# Approximate values from a learned model (not simulated directly)

With ML-r2SCAN+rVV10, we obtain for orthorhombic H2TeO4 in P2_12_12_1, #19 a predicted least direct gap of 2.94 eV.

Calculations on orthorhombic ordered Na0.5Li0.5TlCl4 in Pna2_1, #33 with ML-r2SCAN yield a predicted least direct gap of 2.42 eV.

With ML-HSE06, we obtain for monoclinic Li2Mg4Si5N10 in P2_1, #4 a predicted least direct gap of 5.28 eV.

With ML-HSE06, we obtain for rhombohedral Pr2TlRhO6 in R-3, #148 (remark: 4f levels left out) a predicted least direct gap of 2.15 eV.

With ML-r2SCAN+U, we obtain for monoclinic CuZn3Fe8O16 in C2, #5 a predicted least direct gap of 1.20 eV.

Calculations on monoclinic NaLiGaBr3 in P2_1/m, #11 with ML-r2SCAN+rVV10 yield a predicted least direct gap of 3.58 eV.

Calculations on rhombohedral AgY2CuSe4 in R3m, #160 with ML-r2SCAN yield a predicted least direct gap of 1.92 eV.

With ML-r2SCAN, we obtain for triclinic BaZnLa2O5 in P-1, #2 a predicted least direct gap of 3.85 eV.